Compound; Space group; Theory; Result
Al6Co5Cu6Ag2Rh5; Pm, #6; ML-r2SCAN; real part of the dielectric function at 633 nm -5.1
Ba4Pd3Si16As4; P-43n; ML-r2SCAN; phonon free energy at 100 K 38.4 meV/atom